Co2(SeO3)Cl2 (space group Pnma) was studied in ML-r2SCAN+U and HSE06, where its R (below E_g) equals 0.095.

V5Se6S4F5 (space group Pnma) was studied in ML-HSE06 hybrid DFT, where its R (below E_g) equals 0.188.

Ag3Ga2AlS6 (silver gallium aluminum sulfide) (space group I-4) was studied in ML-HSE06 hybrid DFT, where its R (below E_g) equals 0.164.

YAsSe3 (space group P21/m) was studied in ML-r2SCAN and r2SCAN+rVV10, where its R (below E_g) equals 0.252.

Within ML-HSE06 hybrid DFT, SrZnPdF6 (space group P312) is found to have a R (below E_g) of 0.0418.

BaVNa2O7 (barium vanadium sodium oxide) (space group I4/m) was studied in ML-HSE06 hybrid DFT, where its R (below E_g) equals 0.0639.

NaHgCoF6 (space group C2/c) was studied in ML-HSE06 hybrid DFT, where its R (below E_g) equals 0.0503.

Within ML-HSE06 hybrid DFT, SrMgIn2O5 (space group P21/c) is found to have a R (below E_g) of 0.103.

CsCeZnS3 (cesium cerium zinc sulfide) (space group Cmcm) was studied in ML-HSE06 hybrid DFT, where its R (below E_g) equals 0.120.

Within ML-HSE06 hybrid DFT, Ba2NiPoO6 (space group P-1) is found to have a R (below E_g) of 0.140.

Within ML-HSE06 hybrid DFT, rubidium bisulfide (RbSH) (space group P21/m) is found to have a R (below E_g) of 0.0586.

SrLa2WO7 (strontium lanthanum tungsten oxide) (space group P21/c) was studied in ML-r2SCAN meta-GGA, where its R (below E_g) equals 0.126.

Tl3Rh(NO2)6 (space group P1) was studied in ML-HSE06 hybrid DFT, where its R (below E_g) equals 0.086.

Within ML-HSE06 hybrid DFT, BRhO3 (space group Pnma) is found to have a R (below E_g) of 0.156.

Within ML-HSE06 hybrid DFT, Cs2K16CrTe4O9 (space group Pa-3) is found to have a R (below E_g) of 0.080.

Er2Mo2O7 (space group I41/a) was studied in ML-r2SCAN+U and HSE06, where its R (below E_g) equals 0.158.

Within ML-r2SCAN+U and HSE06, DyVO3 (space group Pnma) is found to have a R (below E_g) of 0.135.

Within ML-HSE06 hybrid DFT, ScVO3 (space group Pnma) is found to have a R (below E_g) of 0.144.

Within ML-r2SCAN meta-GGA, NaZr2AgSn2O8 (space group P-1) is found to have a R (below E_g) of 0.136.

La3YCd4O10 (lanthanum yttrium cadmium oxide) (space group P42/m) was studied in ML-HSE06 hybrid DFT, where its R (below E_g) equals 0.121.

HfY2O6 (hafnium yttrium oxide) (space group Cm) was studied in ML-r2SCAN+U and HSE06, where its R (below E_g) equals 0.100.

Ho5Re2O12 (holmium rhenium oxide) (space group C2/m) was studied in ML-PBEsol+U, where its R (below E_g) equals 0.170.

Within ML-HSE06 hybrid DFT, NaLaRhF7 (space group I4/mcm) is found to have a R (below E_g) of 0.0454.

BaPuBeTe3 (barium plutonium beryllium telluride) (space group P21) was studied in ML-HSE06 hybrid DFT, where its R (below E_g) equals 0.226.

Within ML-HSE06 hybrid DFT, strontium dichloride (SrCl2) (space group P42/mnm) is found to have a R (below E_g) of 0.0501.

Within ML-r2SCAN and r2SCAN+rVV10, Ra3Si2Se4 (space group C2/c) is found to have a R (below E_g) of 0.178.

Within ML-HSE06 hybrid DFT, TlSON (space group Pbcm) is found to have a R (below E_g) of 0.127.

Be5CdS6 (beryllium cadmium sulfide) (space group C2/m) was studied in ML-HSE06 hybrid DFT, where its R (below E_g) equals 0.159.

Y5Mo2O12 (yttrium molybdenum oxide) (space group C2/m) was studied in ML-HSE06 hybrid DFT, where its R (below E_g) equals 0.137.

Y-211 (BaY2CuO5) (space group Pm) was studied in ML-HSE06 hybrid DFT, where its R (below E_g) equals 0.118.

lanthanum trichloride (LaCl3) (space group P63/m) was studied in ML-r2SCAN and r2SCAN+rVV10, where its R (below E_g) equals 0.096.

Within ML-r2SCAN and r2SCAN+rVV10, Cs3Y2Br9 (cesium yttrium bromide) (space group R-3c) is found to have a R (below E_g) of 0.077.